Properties predicted by machine learning for possibly hypothetical materials (not calculations)

Task: estimate the ML-DFT-r2SCAN result for DyInO3 (C2/c) (temperature: 300).
Answer: Tr(κ_L)/3 of the isotopically pure material at 300 K (BTE, r2SCAN functional) 6.0 W/(m K)